# Predictions of a model fitted to DFT for real and hypothetical materials (not first-principles results)

| Formula | Space group | System | Method | Remark | Result |
|---|---|---|---|---|---|
| Ca2Y2Bi2S | I4/mmm, tetragonal | - | ML-r2SCAN+rVV10 | - | ρ0 × λ 26.7 ×10⁻¹⁶ Ω m² |
| Sc5In | Cmmm, orthorhombic | - | ML-DFT (r2SCAN) | - | mean atomic volume 23.9 A^3/atom |
| (0 1 0) Sc2Te2O7 surface | P-1, triclinic | - | ML-r2SCAN+U | - | estimated band gap energy at the crystal face 3.40 eV |
| SrGeV2O8 | C2/c | at 300 K | ML-DFT (r2SCAN) | - | median mean free path Λ of thermal energy carriers 16.2 nm |
| V4Zn5 | I4/mmm, tetragonal | - | ML-DFT (r2SCAN) | - | net spin moment 0.000 Bohr magnetons per atom |
| Ca2Si | Pnma, orthorhombic | yttrium substituting for calcium | ML-hybrid DFT (HSE06) | further charges may be stable | E_CBM - E(0/1+) 0.00 eV |
| LaTi2MnSi2Ge | Imm2, orthorhombic | - | ML-DFT (r2SCAN) | - | absorptive part of the interband relative permittivity at 0.5 eV 40.8 |
| ScMg3Au | C2/m | - | ML-DFT (r2SCAN) | - | spectral extent of optical hyperbolicity 0.000 eV |
| Rb2Ag2ZrTe4 | C222 | - | ML-r2SCAN+rVV10 | - | transverse sound velocity 1.53 km/s |
| Tl2MnO(P2O7) | P4bm, tetragonal | - | ML-r2SCAN+U and HSE06 | - | maximum longitudinal piezoelectric voltage coefficient 116 mV m/N |
| RbNaMnI4 | P21/m, monoclinic | - | ML-r2SCAN+U+rVV10 shifted to the HSE06 gap | - | long-wavelength birefringence 0.027 |
| Cr4O(PO4)2 | Pnma, orthorhombic | T = 300 K | ML-DFT (r2SCAN) | - | percent of heat-carrying phonon scattering due to four-phonon processes 14.7 |